Estimated by a model fitted to DFT

Task: estimate the ML-predicted HSE06 result for the Li-Fe pair (Li$_{i}$–Fe$_{La}$) in hexagonal lanthanum sesquioxide [#164] (remark: shallow levels aren't counted).
Answer: transition level above valence band (-1/-2) 4.5 eV

Task: estimate the ML-HSE06 result for the Si-O pair (Si$_{Ge}$–O$_{Ge}$) in α-germanium (remark: shallow levels aren't counted).
Answer: transition level above valence band (+2/+1) 0.05 eV

Task: estimate the ML-predicted HSE06 result for the S-Li pair (S$_{O}$–Li$_{Sc}$) in cubic scandium sesquioxide [#206] (remark: shallow levels aren't counted).
Answer: transition level above valence band (0/-2) 2.76 eV

Q: What does ML-HSE06 give for the C-Na pair (C$_{i}$–Na$_{Si}$) in beta-trisilicon tetranitride [#176] (remark: shallow levels aren't counted)?
A: The transition level above valence band (+2/+1) is 0.26 eV.

Q: What does ML-HSE06 give for La on Hf's site next to Zr on O's site in HfZrO4 [Pc] (an ordered alloy) (remark: shallow levels aren't counted)?
A: The transition level above valence band (+1/0) is 3.82 eV.

Task: estimate the ML-predicted HSE06 result for the Cr-Ga pair (Cr$_{i}$–Ga$_{C}$) in diamond (carbon) (remark: shallow levels aren't counted).
Answer: transition level above valence band (+1/0) 3.04 eV

Task: estimate the ML-predicted HSE06 result for the Cu-Be pair (Cu$_{i}$–Be$_{Al}$) in α-aluminum(III) oxide (remark: shallow levels aren't counted).
Answer: transition level above valence band (0/-2) 7.64 eV

Task: estimate the ML-estimated HSE06 result for In on Ga's site next to Na on Ga's site in zinc-blende GaAs [F-43m] (remark: shallow levels aren't counted).
Answer: transition level above valence band (-1/-2) 0.35 eV

Q: What does ML-predicted HSE06 give for the H-W pair (H$_{i}$–W$_{Hf}$) in hafnium(IV) oxide [#29] (remark: shallow levels aren't counted)?
A: The transition level above valence band (+2/+1) is 3.3 eV.

Task: estimate the ML-HSE06 result for the Cr-C pair (Cr$_{i}$–C$_{Si}$) in β-carborundum (remark: shallow levels aren't counted).
Answer: transition level above valence band (+3/+2) 0.4 eV

Q: What does ML-HSE06 give for the Cu-Fe pair (Cu$_{i}$–Fe$_{Y}$) in cubic yttrium sesquioxide (remark: shallow levels aren't counted)?
A: The transition level above valence band (-1/-2) is 5.11 eV.

Task: estimate the ML-predicted HSE06 result for the Li-vacancy pair (Li$_{i}$–V$_{O}$) in beta-gallium sesquioxide [#12] (remark: shallow levels aren't counted).
Answer: transition level above valence band (+3/+1) 2.39 eV